Surrogate-model predictions

surrogate r²SCAN+rVV10 run on Pm-3n Nb3Pt(100) on Pnma Ni2Ge(100) finished: work of interfacial separation = 3.94 J/m²
surrogate r²SCAN+rVV10 run on Ag₃AsS₄(010) grown on Cu₂CdGeS₄(010) finished: work of interfacial separation = 0.72 J/m²